Properties predicted by machine learning for materials that may not exist.

[ML-r²SCAN] ZnSrO2 [I-42d]: r2SCAN band gap without spin-orbit coupling = 2.40 eV
[ML-r²SCAN, against HSE06's band edges] Cu2PbO2 [C2/c], nitrogen atom occupying an oxygen lattice site: deepest defect transition level, from the nearer of the VBM and CBM = 0.50 eV
[ML-r²SCAN] Sr2BiAlS5 [Cmc21]: bulk-to-shear modulus ratio = 1.91
[ML-GGA-PBEsol] NiN [P-6m2]: ρ_calc = 7.30 g/cm³
[ML-r²SCAN] Ca2RuSc2 [C2/m]: incompressibility K = 36 GPa
[ML-r²SCAN+rVV10] Mg4Th4La2Ge3Sb5 [P-3m1]: E_coh with spin-orbit coupling = 4.47 eV/atom
[ML-r²SCAN] Ga2Al2DyP9 [P21]: max. longitudinal piezo coefficient e = 0.21 C m⁻²
[ML-r²SCAN] W5Ti [Cmmm]: daylight transmittance of a 10 nm film = 18.9 %
[ML-r²SCAN] AlCu4Fe [F-43m]: N(E_F) with SOC = 0.416 per eV per atom
[ML-r²SCAN+rVV10] AgNdBa2GeSe4O [Cm]: m*_DOS (electrons) = 0.81 m0
[ML-r²SCAN] Al2MgGe2 [P-3m1]: reflectivity for light of wavelength 633 nm = 47.3 %
[ML-r²SCAN] Hf18Sb6Pd2Pt [Cmme]: bulk-to-shear modulus ratio = 2.20
[ML-r²SCAN+rVV10] C6H2RbN3O7 [P21/m]: estimated smallest direct band-gap energy E_g,dir = 1.91 eV
[ML-r²SCAN] Ir3Ba4O10 [Cmce]: magnon bandwidth = 216 meV
[ML-r²SCAN] Zn2Mg4La3 [C2/m]: real dielectric function ε_1(633 nm) = -10.0
[ML-HSE] CuTe2Cl [P21/c]: estimated smallest direct band-gap energy E_g,dir = 1.51 eV
[ML-r²SCAN] Ta2Y2C3 [C2/m]: lowest Drude plasma frequency = 2.51 eV
[ML-r²SCAN] Al2SrO4 [Pnma], absolute temperature 300 K: median phonon scattering time for heat-carrying modes = 6.5 ps
[ML-r²SCAN] Li2As7Se12 [Cm]: volume per atom = 24.2 Å^3/atom
[ML-r²SCAN] GaTiTaO6 [P42nm], at 300 K: median phonon scattering time for heat-carrying modes = 6.4 ps
[ML-r²SCAN+SOC] Rh2AlNb3Ba6O18 [P-1]: spin-splitting parameter α of the conduction band = 0.0000 eV Å
[ML-r²SCAN+U] NpMnO4 [Cmmm]: total magnetic moment per atom = 0.989 μB per atom
[ML-r²SCAN+rVV10] CaSrBa2Te4 [P2/m]: zero-point energy = 17.6 meV atom⁻¹
[ML-r²SCAN] Ca4SiN4 [P-1]: average acoustic velocity = 4.45 km s⁻¹
[ML-r²SCAN] Sc3P7Zn2 [R-3m]: imaginary part of the dielectric constant due to interband transitions at 1.25 eV = 13.3
[ML-r²SCAN+rVV10] YFr3Sb2Se6 [C2/m]: estimated smallest direct band-gap energy E_g,dir = 1.78 eV
[ML-r²SCAN] Fe14Sc6BO3 [Cm]: product of resistivity and mean free path = 40.1 ×10⁻¹⁶ Ω m²
[ML-r²SCAN] Sb32VPt16Sn15 [Fmm2]: DOS at E_F = 0.201 per eV per atom
[ML-r²SCAN+rVV10] BiSc2As [I-42d]: Poisson's ratio (μ) = 0.290
[ML-r²SCAN+rVV10] (C10H10N2I)(PBr6) [Fmm2]: gap to the next-higher conduction band = 0.02 eV
[ML-r²SCAN+rVV10] Ba2SiS4 [P21/c]: Θ_D = 250 K
[ML-r²SCAN+rVV10] Ni2RhZrP [F-43m]: maximum magnetic moment on an individual atom = 0.40 μ_B